Estimates from a network trained on simulations.

Calculations on the MgF2 (101)–Pd (001) interface with ML-r2SCAN+rVV10 with HSE06 band edges yield an n-type Schottky barrier height of 3.8 eV.